Rough figures, taken from calculations and perturbed at random

monoclinic HfO2 (P21/c), Al on Hf's site next to interstitial F
functional: approximate HSE06 hybrid DFT
remark: Al_Hf–F_i(0) can rearrange into a lower defect; Al_Hf–F_i can rearrange into a lower defect; the host may rearrange around F_i(0); F_i can rearrange into a lower defect
binding energy E_b (Al_{Hf}^{0} + F_{i}^{0} → (Al_{Hf}–F_{i})^{0}, isolated defects minus complex): 2.09 eV